Estimated by a model fitted to DFT

1. In(101) on AlF3(11−20) (rhombohedral trifluoride structure): surrogate r²SCAN+rVV10 (remark: this method failed a lab check: a work of adhesion's change between two substrates) work of separation W_sep 0.24 J/m2
2. I4/mmm TiAl3(001) on Cmcm HfSi2(001): surrogate r²SCAN+rVV10 work of separation W_sep 3.33 J/m2
3. CuPN2(101)/CaMg2Sb2(10-11) interface: surrogate r²SCAN+rVV10 work of separation W_sep 1.79 J/m2
4. As2S3(010)/RbI(110) interface: surrogate r²SCAN+rVV10 work of separation W_sep 0.23 J/m2
5. La(111)/ZrC(110) interface: surrogate r²SCAN+rVV10 (remark: this method has passed no lab check, and failed one on pairs that react) work of separation W_sep 3.43 J/m2
6. Lu(0001)/InSb(111)A interface: surrogate r²SCAN+rVV10 (remark: this method failed a lab check: work of separation) work of separation W_sep 2.17 J/m2
7. Au(111)/NbRu(110) interface: surrogate r²SCAN+rVV10 work of separation W_sep 3.44 J/m2
8. Sc5Si3(10-10)/Ca2AsI(0001) interface: surrogate r²SCAN+rVV10 (remark: this method failed a lab check: work of separation) work of separation W_sep 0.48 J/m2